Properties predicted by machine learning (not simulated directly).

formula & space group & method & modulus of elasticity in shear [GPa] \\
\hline
Ca2Sc5Co20Pd3 & F-43m & ML-r2SCAN & 43.1 \\
Np3ZnF11 & Pa-3 & ML-r2SCAN & 37.0 \\